Approximate values from a learned model

Calculations on Ti₃Nb₂Au₃C₄ [P3̄m1] with ML-r²SCAN yield a predicted bandgap energy of 0.00 eV. Calculations on K₃Na₃Pd₂O₄ [P2₁2₁2₁] with ML-r²SCAN yield a predicted bandgap energy of 0.93 eV. With ML-r²SCAN, we obtain for Co6BGe [C2] a predicted bandgap energy of 0.00 eV. Calculations on Y₄Cu₂In₃ [C2/m] with ML-r²SCAN yield a predicted bandgap energy of 0.00 eV. With ML-r²SCAN, we obtain for ordered Y₇Se₀.₂₅S₀.₇₅ [I4/mcm] a predicted bandgap energy of 0.00 eV. With ML-r²SCAN, we obtain for Cs₁₂ScIr₃F₂₈ [Immm] a predicted bandgap energy of 0.35 eV. Calculations on TaNb₂Sn [Pc] with ML-r²SCAN yield a predicted bandgap energy of 0.00 eV. With ML-r²SCAN, we obtain for CuNbPd6 [P4/mmm] a predicted bandgap energy of 0.00 eV. With ML-GGA-PBEsol, we obtain for Sm₂NbIn₇Ag₂ [Imm2] (remark: 4f levels left out) a predicted bandgap energy of 0.00 eV. With ML-r²SCAN, we obtain for Tl₃InPdPt₆ [R3m] a predicted bandgap energy of 0.00 eV. With ML-r2SCAN+rVV10, we obtain for Zr10In3As3 [P-62m] a predicted bandgap energy of 0.00 eV. With ML-r²SCAN, we obtain for MnNi₄Cu [P2₁/m] a predicted bandgap energy of 0.00 eV. Calculations on Ba₄Ni₃Bi₈ [P4̄m2] with ML-r2SCAN+rVV10 yield a predicted bandgap energy of 0.00 eV. Calculations on Ba₂Pd₃Ge [Pmm2] with ML-r²SCAN yield a predicted bandgap energy of 0.00 eV. Calculations on Pt₅Ag₇ [P3̄m1] with ML-r2SCAN+rVV10 yield a predicted bandgap energy of 0.00 eV. With ML-r²SCAN, we obtain for SrAl₂Si₂ [P6₃/mmc] a predicted bandgap energy of 0.00 eV.